{"formula": "GeSnZr", "sg": "Cmcm, orthorhombic", "case": "(151) face", "xc": "ML-r²SCAN", "electron work function [eV]": 4.2}
{"formula": "Zr21Mn3Pd4Au4", "sg": "Ima2", "case": "(411) surface", "xc": "ML-r²SCAN", "electron work function [eV]": 3.7}